# ML estimates for known or invented materials (not first-principles results)

P63/mmc Ho(0001) on Pnma SrCaSn(001) by ML-r2SCAN+rVV10 (remark: this method failed a lab check) => work of separation per unit area 1.4 J m-2
cubic LaMg$_2$(110)/orthorhombic Sr$_2$Ta$_2$O$_7$(010) interface by ML-r2SCAN+rVV10 (remark: this method failed a lab check) => work of separation per unit area 1.5 J m-2
hexagonal AlN(11$\bar{2}$0)/orthorhombic BaNb$_2$O$_6$(010) interface by ML-r2SCAN+rVV10 (remark: this method failed a lab check) => work of separation per unit area 1.6 J m-2
Fm-3m CaO(100) on P21/c XeF3(11-1) by ML-r2SCAN+rVV10 (remark: this method failed a lab check) => work of separation per unit area 0.8 J m-2